Estimates for ideal, clean interfaces

{"formula": "tetragonal Hf2Ge(101)/cubic C(111) interface", "xc": "estimated r2SCAN+rVV10", "remark": "this method failed a lab check: work of separation", "work of interfacial separation [J/m2]": 5.1}
{"formula": "cubic TmAu(100)/cubic Y2Ti2O7(100) interface", "xc": "estimated r2SCAN+rVV10", "remark": "this method failed a lab check: work of separation", "work of interfacial separation [J/m2]": 2.1}
{"formula": "hexagonal MoP(10-10)/tetragonal RbAlF4(001) interface", "xc": "estimated r2SCAN+rVV10", "remark": "this method failed a lab check: work of separation", "work of interfacial separation [J/m2]": 0.2}
{"formula": "Pnma Cr3C(001) on I4/mmm TiAl3(112)", "xc": "estimated r2SCAN+rVV10", "work of interfacial separation [J/m2]": 4.5}
{"formula": "tetragonal Nb3Si2(110)/hexagonal Nb2GaC(0001) interface", "xc": "estimated r2SCAN+rVV10", "work of interfacial separation [J/m2]": 4.6}
{"formula": "CsCl-type HoMg(110)/cubic SrF2(111) interface", "xc": "estimated r2SCAN+rVV10", "remark": "this method failed a lab check: work of separation", "work of interfacial separation [J/m2]": 0.6}
{"formula": "bct Pa(110)/hexagonal Ru(10-10) interface", "xc": "estimated r2SCAN+rVV10", "work of interfacial separation [J/m2]": 5.9}
{"formula": "hexagonal Hf5Ge3(0001)/hexagonal V2AlC(0001) interface", "xc": "estimated r2SCAN+rVV10", "work of interfacial separation [J/m2]": 4.3}
{"formula": "P-421c Pd4Se(100) on Pnnm OsSb2(010)", "xc": "estimated r2SCAN+rVV10", "remark": "this method failed a lab check: work of separation", "work of interfacial separation [J/m2]": 2.7}
{"formula": "cubic ZrN(100)/orthorhombic Nb2B3(010) interface", "xc": "estimated r2SCAN+rVV10", "work of interfacial separation [J/m2]": 5.3}
{"formula": "P63/mcm Sc5Ge3(10-10) on Cmcm InI(010)", "xc": "estimated r2SCAN+rVV10", "remark": "this method failed a lab check: work of separation", "work of interfacial separation [J/m2]": 1.2}
{"formula": "cubic Laves phase YNi2(110)/fcc Cu(111) interface", "xc": "estimated r2SCAN+rVV10", "work of interfacial separation [J/m2]": 3.4}